# A fitted model's guesses (not calculations)

LaNi2(110) on ZnF2(110) by ML-r2SCAN+rVV10 (remark: this method failed a lab check) -> work per unit area to separate the interface into two free surfaces 1.75 J/m²
NaPr2OsO6 (space group P2_1/c) by ML-r2SCAN and HSE06 -> ε_s 16.7